Calculated results with some random noise added

3C-SiC, +1 state of P interstitial, unpaired electrons: 2
functional: approximate HSE06
remark: If the spin changes on the way, to 0 unpaired electrons, the barrier in HSE06 could be as low as 2.20 eV
diffusion barrier (in all three dimensions): 2.18 eV

La2O3 (space group P-3m1), interstitial Ni atom, q = +2, hexagonal, unpaired electrons: 2
functional: approximate HSE06
remark: The lowest form's or the saddle's largest moves, in the smaller cell and then in HSE06, add up to over 0.8 Å, so HSE06's value is less sure
migration enthalpy (within the (0 0 1) plane): 0.74 eV

C54 TiSi2, Re_Ti bound to a nearest-neighbour Ti vacancy
functional: approximate r2SCAN
remark: In r2SCAN the search met a form with two or more host atoms on other elements' sites, 1.6 eV under the path's top
long-range migration barrier (in all three dimensions): 5.05 eV

MgO (space group Fm-3m), vanadium migration by the interstitial mechanism, rock-salt, charge +3, unpaired electrons: 2
functional: approximate DFT-r2SCAN
remark: In r2SCAN a form with the displaced host atom further from the guest, or the host further rearranged, lies up to 0.7 eV below the lowest compact form
migration barrier (in all three dimensions): 0.48 eV

SiGe, diffusing N interstitials carrying total charge -1, ordered zinc-blende
functional: approximate r2SCAN
rate-limiting migration barrier (in all three dimensions): 1.47 eV

BN (space group P63/mmc), migration of interstitial Sn, hexagonal, charge 0, unpaired electrons: 2
functional: approximate HSE06
rate-limiting migration barrier (within the (0 0 1) plane): 0.03 eV

ZnSe, Ca substituting Zn and migrating via a Zn vacancy in charge state -2, zinc-blende
functional: approximate HSE06
remark: The r2SCAN search in 128 sites also met a path whose top is at only about 1.3 eV
kinetic barrier to long-range diffusion (in all three dimensions): 1.92 eV

HfO2 (space group Pca21), In migration by the interstitial mechanism, polar orthorhombic, charge +1
functional: approximate HSE06
migration enthalpy (along [0 0 1]): 1.33 eV